These calculated values have been blurred a little, so none is exact

At the approximate HSE level, the Ta-Sr pair (TaHf–SrHf) in ferroelectric orthorhombic HfO2 (remark: the host may rearrange around Sr_Hf–Ta_Hf(+1)) shows a transition level above valence band (+1/-1) of 0.89 eV.